Output of a DFT surrogate for real and hypothetical materials (not calculations).

At the ML-r2SCAN with HSE06 band edges level, an YH2/Si(100) stack (remark: this method failed a lab check) shows an electron barrier of 0.1 eV.

At the ML-r2SCAN with HSE06 band edges level, a LaPt5/InAlAs2(001) stack (remark: this method failed a lab check) shows an electron barrier of 0.6 eV.

According to ML-r2SCAN+rVV10, amorphous Al2O3-Ga2O3-In2O3 (molar ratio 41:33:26) (remark: a learned potential made the glass) has a formation energy of -2.4 eV/atom.

According to ML-r2SCAN, a ScPd/GaP(100) stack has an interface energy of -0.1 J/m².

At the ML-HSE06 + spin-orbit coupling level, Al0.0625In0.9375As/Cd0.3125Hg0.6875Se on InAs0.8125Sb0.1875(001) (remark: this method failed a lab check) shows an electron barrier from the first layer into the second of -0.4 eV.

According to ML-HSE06, CsScPO4·6H2O [Imm2] has an electronic permittivity of 2.3.

At the ML-r2SCAN+rVV10 level, a stack of two BiBr3 monolayers (remark: this method failed a lab check) shows a work of separation of 0.18 J/m².

At the ML-r2SCAN+rVV10 with HSE06 band edges level, Cmc21 Sr2Nb2O7(010) on Fd-3m Si(110) shows a valence offset (film less substrate) of -3.5 eV.

At the ML-r2SCAN+rVV10 with HSE06 band edges level, Fm-3m Co2MnAl(100) on C2/c Nb2O5(100) (remark: this method failed a lab check) shows an electron barrier of 0.5 eV.

According to ML-PBE0, ScPbS2I3O9 [Pca2_1] has an electronic permittivity of 3.6.

According to ML-r2SCAN+rVV10, PdSbS [P213] has a bulk modulus of 102 GPa.

At the ML-r2SCAN+rVV10 with HSE06 band edges level, monolayer MoTe2 on Pd(100) (remark: this method failed a lab check) shows an electron barrier of 0.9 eV.

At the ML-r2SCAN+rVV10 with HSE06 band edges level, 1L MoTe2/PtTe2 (remark: this method failed a lab check) shows an electron barrier of 0.6 eV.

At the ML-PBEsol level, Ga4Al12SiAs15 [R3m] shows a shear modulus of 34 GPa.

At the ML-r2SCAN+rVV10 with HSE06 band edges level, Pd(001) on LaPO4(010) (monazite structure) shows an electron barrier of 4.2 eV.

At the ML-r2SCAN with HSE06 band edges level, a LaPt5/O-terminated diamond(110) stack (remark: this method failed a lab check) shows an electron barrier of 3.5 eV.

According to ML-r2SCAN, amorphous In79Zn18Sn3 oxide (remark: a learned potential made the glass) has a static dielectric constant of 16.

At the ML-r2SCAN level, CsK2BS3 [Pmmn] shows an electronic permittivity by r2SCAN of 3.2.

According to ML-r2SCAN with HSE06 band edges, a Bi interstitial (Bi_i) in Nd5V3BiO16 [P2_1/m] (remark: further charges may be stable; 4f levels left out) has a transition level above valence band (+1/0) of 1.3 eV.

At the ML-HSE06 level, O vacancy in ScNbO4 [Pnc2] (remark: further charges may be stable) shows a transition level above valence band (+1/0) of 4.1 eV.

At the ML-r2SCAN+rVV10 with HSE06 band edges level, a Zr(0001) coating on MgAl2O4(001) (spinel structure) shows an electron barrier of 2.3 eV.

At the ML-r2SCAN level, NaTi3Ag2H3Cl18 [P-1] shows a formation energy of -1.4 eV per atom.

According to ML-r2SCAN+rVV10, TaN(11-20) (P-62m) on top of MoS2(0001) (P6_3/mmc) (remark: this method failed a lab check) has a work of separation of 0.4 J/m².

At the ML-r2SCAN level, the a-HfO2–Be3W interface, with 4.5 O/nm² at the interface (remark: a learned potential made the glass) shows a unrelaxed work of separation of 3.6 J/m².

At the ML-r2SCAN+U level, Sr2Ca2CoRe2O12 [Cm] shows an electron effective mass of 2.2 electron masses.

According to ML-r2SCAN, the (11-20) surface of Ag4RhGaAl4 [R3m] has an adsorption energy of CH3 by r2SCAN of 0.6 eV.

At the ML-HSE06 level, Cl incorporated on the O sublattice (Cl_O) in MoSiO5 [P2_1] (remark: further charges may be stable) shows a transition level above valence band (+1/0) of 2.7 eV.

At the ML model of a dielectric-dependent hybrid + spin-orbit coupling level, NaTaO3/KTaO3 on PbHf0.25Ti0.75O3(001) (remark: this method failed a lab check) shows an electron barrier from the first layer into the second of -0.4 eV.

At the ML-r2SCAN with HSE06 band edges level, a Zn/GaN(0001) stack (remark: this method failed a lab check) shows an electron barrier of 1.0 eV.

According to ML-r2SCAN, LaTi on amorphous HfO2 (remark: a learned potential made the glass) has a unrelaxed work of separation of 3.2 J/m².

At the ML-HSE06 level, Gd incorporated on the Sr sublattice (Gd_Sr) in SrAu2O4 [I4_1/a] (remark: further charges may be stable; 4f levels left out) shows a transition level above valence band (+1/0) of 2.7 eV.

At the ML-r2SCAN+rVV10 level, Pbcn Rh2S3(100) on F-43m ZnSe(100), fit 2 (remark: this method failed a lab check) shows a work of separation of 1.0 J/m².